Formula; Theory; Remark; Density (d) [g cm⁻³]
amorphous In74Zn12Ga8B6 oxide; ML-r2SCAN+rVV10; a learned potential made the glass; 6.5
a-(La2O3)0.787(B2O3)0.065(ZrO2)0.093(HfO2)0.056; ML-r2SCAN+rVV10; a learned potential made the glass; 6.2
amorphous Co75W12B13 alloy; ML-DFT-r2SCAN; a learned potential made the glass; 10.5
a-Ge25Sb17Te50Se8; ML-r2SCAN+rVV10; a learned potential made the glass; 5.5
a-(SnO2)0.658(In2O3)0.282(Al2O3)0.06; ML-r2SCAN+rVV10; a learned potential made the glass; 6.5
a-(Al2O3)0.449(ZrO2)0.551; ML-r2SCAN+rVV10; a learned potential made the glass; 4.2
a-Ge11Sb17S72; ML-r2SCAN+rVV10; a learned potential made the glass; 3.1
amorphous Ni53Cu19B28 alloy; ML-DFT-r2SCAN; a learned potential made the glass; 8.1